The following values are all machine-learning estimates of the named functional's results, rather than calculations or measurements. Some random noise has been added.

Density functional theory with ML-predicted HSE06 puts the interstitial trapping energy for an interstitial Nb atom attached to a vacant site bordered by two N in substitutional positions in germanium (remark: all defects neutral) at 4.29 eV.
What does ML-predicted HSE06 give for the binding energy (drop in energy from two distant neutral defects to one neutral pair) of a pair of adjacent defects in Si comprising the Mg-on-Si substitution and the Ru_i defect? about 2.1 eV.
[ML-predicted HSE06] The interstitial detachment energy (cost of moving the added interstitial far from the cluster, all species neutral) for the Zr_i defect bound to the C4V complex in germanium is 5.9 eV.
Note on a single Be atom replacing Ge and C substituting for Ge in adjacent positions in the germanium lattice: neutral complex binding energy with ML-predicted HSE06 is 0.2 eV.
Based on ML-predicted HSE06, the interstitial-to-cluster binding energy for one Nb atom in an interstitial position held at a cluster of three Al substituted next to a vacancy in Ge (Fd-3m) (remark: all defects neutral) is estimated at 2.2 eV.
The ML-predicted HSE06 prediction for the total vacancy-dopant binding energy of a vacant site bordered by two Al and one B in substitutional positions in silicon (remark: all defects neutral) is 3.0 eV.
In the case of silicon containing the Sc-on-Si substitution and the Zr interstitial as nearest neighbours, the binding energy (neutral pair relative to its separate neutral parts, positive if bound) from ML-predicted HSE06 is 2.12 eV.
The ML-predicted HSE06 result for the pair binding energy of interstitial Zr with the B interstitial as its nearest neighbour in silicon (remark: all defects neutral) is 2.2 eV.
Estimated pair stabilization energy (energy saved by combining two neutral defects into a neutral complex) for a pair of adjacent defects in Ge (Fd-3m) comprising an extra Al atom between lattice sites and an interstitial Hf atom (ML-predicted HSE06): about 1.6 eV.
According to ML-predicted HSE06, the pairing energy (isolated neutral defects minus neutral pair, positive if bound) for an extra Au atom between lattice sites as a nearest neighbour of substitutional Se on the Ge site in Ge equals 1.6 eV.
